Estimated by a model fitted to DFT

| formula | space group | case | theory | result |
|---|---|---|---|---|
| wurtzite ZnO | P63mc | Hf substituting for Zn immediately neighbouring the Li interstitial | surrogate HSE06 | binding energy in the neutral charge state -0.93 eV |
| zinc-blende ZnS | - | Al on Zn's site next to Si on S's site | ML-estimated HSE06 | charge-neutral pair binding energy 2.59 eV |